Properties predicted by machine learning (not simulated directly).

Q: What does ML-r2SCAN meta-GGA give for cubic La2Si16In [Im-3m, cubic]?
A: The rms Fermi velocity is 4.18 ×10⁵ m/s.

Q: What does ML-r2SCAN meta-GGA give for rhombohedral Be3In2O6 [R3m, rhombohedral]?
A: The largest longitudinal e is 0.79 C/m².